an amorphous SiO2–HfO2 dielectric stack incorporating a layer of Ac–Y–O with cation fractions of 75% Ac and 25% Y was studied in ML-DFT-r2SCAN (remark: a learned potential made the glass; this method failed a lab check; the HfO2 is largely crystalline), where its change in threshold voltage equals -0.562 V.
Within ML-DFT-r2SCAN, amorphous SiO2/HfO2 with an oxide layer of 50% P and 50% Yb, at 3.6×10¹⁴ cations/cm² (remark: a learned potential made the glass; this method failed a lab check; the HfO2 is largely crystalline) is found to have a change in threshold voltage of -0.230 V.